Predictions of a model fitted to DFT for real and hypothetical materials (not simulated directly).

CaSnTe3 (space group P2_1/c) was studied in an ML model of an optimally tuned hybrid with spin-orbit coupling, where its estimated VBM–CBM gap equals 1.3 eV.